ML-r²SCAN+rVV10 predicts that single-layer ZrS2 on a TaN(110) electrode has an unrelaxed work of adhesion of 2.23 J/m². ML-r2SCAN meta-GGA predicts that La6RhO12 [R-3, #148] has a shear modulus G of 50 GPa. ML-r2SCAN meta-GGA gives a neutral sulfur vacancy in PrCu3Ta4S12 [Im-3, #204] (S-rich) a defect formation energy of 2.85 eV. ML-r2SCAN meta-GGA predicts that the PdCuPb (010) surface [Cmcm, #63] has a vacuum work function of 3.88 eV.